Values estimated by a neural network for possibly hypothetical materials (not first-principles results).

Calculations on MnCoCuZn (space group I-4m2) with ML-r2SCAN, from the Fermi surface yield an average plasma frequency of 5.25 eV. Calculations on Ca3CrNiSnP6O24 (space group Pmn21) with ML-r2SCAN+U yield a valence-band hole effective mass of 8.9 mₑ. Calculations on amorphous Y59As41 oxide with ML-r²SCAN (remark: a learned potential made the glass) yield an estimated band gap (tail states included) of 3.88 eV. Calculations on CrNb on amorphous ZrO2 with 7 O/nm² between them with ML-r²SCAN (remark: a learned potential made the glass; this method failed a lab check) yield a gate electrode EWF of 4.17 eV. Calculations on Cl on O's site in Ag2SO3 (space group P21/c) with ML-HSE (remark: further charges may be stable) yield an E(0/-1) - E_VBM of 2.17 eV. With ML-r2SCAN with HSE06's shift, we obtain for glassy Hf₀.₅₉Mg₀.₃₅Sc₀.₀₆Ox (remark: a learned potential made the glass; this method failed a lab check) an estimated Tauc gap of 5.59 eV. With ML-HSE06 + SOC, we obtain for the interface of AlSb with AlSb₀.₈₇₅As₀.₁₂₅ on In₀.₁₂₅Al₀.₈₇₅Sb(001) (remark: this method failed a lab check) an electron barrier from AlSb into AlAs₀.₁₂₅Sb₀.₈₇₅ of -0.13 eV. With ML-HSE, we obtain for monoclinic Na₆Br₇ (space group P2/m, No. 10) an estimated VBM–CBM gap of 2.68 eV.